Estimates for ideal, clean interfaces

Task: estimate the ML-predicted r2SCAN+rVV10 result for V(110) deposited on NiSi(111) (remark: this method has passed no lab check, and failed one on pairs that react).
Answer: work of separation 4.56 J/m^2

Task: estimate the ML-predicted r2SCAN+rVV10 result for the α-Al(111)/orthorhombic CsS(010) interface (remark: this method failed a lab check: work of separation).
Answer: work of separation 0.84 J/m^2

Q: What does ML-predicted r2SCAN+rVV10 give for C2/m Pt3Si(11-1) on P21 Te2O5(10-1) (remark: this method failed a lab check: work of separation)?
A: The work of separation is 1.67 J/m^2.

Task: estimate the ML-predicted r2SCAN+rVV10 result for the tetragonal NbAs(001)/B27-TiB(210) interface.
Answer: work of separation 4.31 J/m^2

Task: estimate the ML-predicted r2SCAN+rVV10 result for Pm-3m MgPd(110) on I4/mmm Ca4P2O(001) (remark: this method failed a lab check: work of separation).
Answer: work of separation 1.31 J/m^2

Q: What does ML-predicted r2SCAN+rVV10 give for the hexagonal Ti(10-10)/thortveitite-type Lu2Si2O7(010) interface (remark: this method failed a lab check: work of separation)?
A: The work of separation is 2.24 J/m^2.

Task: estimate the ML-predicted r2SCAN+rVV10 result for the orthorhombic CuTe(001)/tetragonal Co2B(110) interface.
Answer: work of separation 1.9 J/m^2

Q: What does ML-predicted r2SCAN+rVV10 give for the trigonal TiTe2(0001)/rhombohedral RbLuO2(10-14) interface (remark: this method failed a lab check: work of separation)?
A: The work of separation is 0.46 J/m^2.

Q: What does ML-predicted r2SCAN+rVV10 give for Immm Na2PtO2(001) on R3m MoS2(0001)?
A: The work of separation is 0.5 J/m^2.

Task: estimate the ML-predicted r2SCAN+rVV10 result for the tetragonal Nb4N5(001)/bcc Nb(100) interface.
Answer: work of separation 3.97 J/m^2

Q: What does ML-predicted r2SCAN+rVV10 give for the orthorhombic Fe3Al2Si4(010)/trigonal AlPO4(10-10) interface (remark: this method failed a lab check: work of separation)?
A: The work of separation is 0.98 J/m^2.

Q: What does ML-predicted r2SCAN+rVV10 give for Au(111) deposited on C-ended Ti3AlC(111) (remark: this method has passed no lab check, and failed one on pairs that react)?
A: The work of separation is 2.55 J/m^2.

Task: estimate the ML-predicted r2SCAN+rVV10 result for the tetragonal MnIr(101)/trigonal SrGeTeO6(11-20) interface (remark: this method failed a lab check: work of separation).
Answer: work of separation 2.5 J/m^2

Q: What does ML-predicted r2SCAN+rVV10 give for the rhombohedral MoS2(0001)/orthorhombic AlInN2(010) [wurtzite (10-10)] interface?
A: The work of separation is 0.66 J/m^2.

Task: estimate the ML-predicted r2SCAN+rVV10 result for the hexagonal PdTe(10-10)/orthorhombic Cr3C2(101) interface.
Answer: work of separation 2.17 J/m^2

Task: estimate the ML-predicted r2SCAN+rVV10 result for the cubic La(100)/rhombohedral RbYS2(10-14) interface (remark: this method failed a lab check: work of separation).
Answer: work of separation 0.85 J/m^2